Please note that all values here are machine-learned estimates of the indicated method's results, not actual calculations or measurements. Some random noise has been added.

Entry for BaO-ended cubic perovskite-type BaSnO3(001) covered first with an amount of S equivalent to 0.62 ML and then with Ir(111) (remark: not checked against measurements): surrogate r2SCAN relaxed separation work = 0.1 J/m2.
Modelling Pd(111) on wurtzite-type BeO(10-10) with Cl at an areal density of 10.0 nm^-2 where the two meet (remark: not checked against measurements) with surrogate r2SCAN, one finds that the separation energy per unit area (after relaxation, impurity kept on the side that minimizes the energy) is 0.1 J/m2.
For the relaxed work of separation for an overlayer of Al(111) on Nb-ended aluminium diboride-type NbB2(0001) with 6.9 atoms of Mg per square nanometre at the buried interface (remark: this method has passed no lab check, and failed one on pairs that react), the surrogate r2SCAN+rVV10 value is 2.5 J/m².
The surrogate r2SCAN+rVV10 prediction for the interfacial work of separation (both surfaces relaxed, impurity retained by the one that binds it more strongly) of TaB(111) (CrB structure) covered first with 1.2e15 H atoms per square centimetre and then with Cu(001) (remark: this method has passed no lab check, and failed one on pairs that react) is 2.37 J/m².
Based on surrogate r2SCAN, the relaxed separation work (lower of the values for leaving the impurity on the film or on the substrate) for TiN(001) deposited over an amount of B equivalent to 1/3 ML on rutile-type TiO2(100) (remark: not checked against measurements) is estimated at 0.87 J/m2.
In this work, the interfacial work of separation (both surfaces relaxed, impurity retained by the one that binds it more strongly) for the Ca(111)/Al-ended 211 MAX-type Ti2AlC(0001) boundary decorated with an amount of Mg equivalent to 1.14 ML (remark: this method has passed no lab check, and failed one on pairs that react) at the surrogate r2SCAN+rVV10 level is about 1.3 J/m².
Going by surrogate r2SCAN, the work of separation for the Mo(110)/Mo2C(101) (ζ-Fe2N structure) junction incorporating P at a coverage of 1/3 ML (remark: not checked against measurements) should be 2.93 J/m².
Using surrogate r2SCAN+rVV10, we find that the work of adhesion (energy per area to part the interface into relaxed surfaces, leaving the impurity where the energy is lower) for the Mo(110)-on-LaScO3(001) (orthorhombic perovskite structure) interface carrying a sheet density of 7.5e14 Cl atoms per cm² (remark: this method failed a lab check: a work of adhesion's change between two substrates) is 0.44 J/m².
[surrogate r2SCAN] The work of adhesion (energy per area to part the interface into relaxed surfaces, leaving the impurity where the energy is lower) for AgMg(110) bonded to N-ended Ta2N(11-21) (ε-Fe2N structure) with an amount of F equivalent to 1/4 ML in between (remark: not checked against measurements) is 0.9 J/m2.
The surrogate r2SCAN value of the relaxed work of separation (cost per unit area of detaching the film, with the impurity on the more favourable face) for paratellurite-type TeO2(101) coated with Ag(001), with 3.5 N atoms per square nanometre at the boundary (remark: not checked against measurements) is 0.4 J/m2.
Next is Pt(111) deposited over an amount of B equivalent to 0.13 ML on wurtzite-type ZnO(10-10) (remark: this method failed a lab check: a work of adhesion's change between two substrates), where surrogate r2SCAN+rVV10 puts the interfacial work of separation (both surfaces relaxed, impurity retained by the one that binds it more strongly) at about 2.30 J/m2.
The value we adopt for the surrogate r2SCAN+rVV10 work of adhesion (energy per area to part the interface into relaxed surfaces, leaving the impurity where the energy is lower) of the Cr(110)/Ta-ended TaN(10-12) (tungsten carbide structure) stack with a sheet density of 5.8e14 S atoms per cm² between the layers (remark: this method has passed no lab check, and failed one on pairs that react) is 2.7 J/m².
In the surrogate r2SCAN+rVV10 description of the Ag(111)/ζ-Fe2N-type W2C(111) stack with 1.0e15 F atoms per square centimetre between the layers (remark: this method has passed no lab check, and failed one on pairs that react), the relaxed work of separation (cost per unit area of detaching the film, with the impurity on the more favourable face) is 0.7 J/m2.
We consider Ag(001) on MgF2(110) (rutile structure) with 6.1 atoms of Cl per square nanometre where the two meet (remark: this method failed a lab check: a work of adhesion's change between two substrates), for which the surrogate r2SCAN+rVV10 relaxed adhesion energy (work per area to split the interface, minimized over which surface keeps the impurity) is 0.46 J/m2.
